| formula | symmetry | case | theory | remark | defect formation energy at the valence band maximum (q = +2) [eV] |
|---|---|---|---|---|---|
| Na2AuBi | Cmcm, no. 63 | bismuth vacancy defect (Vac(Bi)), optimal growth conditions for forming the defect | ML-r2SCAN+rVV10 with HSE06 band edges | further charges may be stable | 1.21 |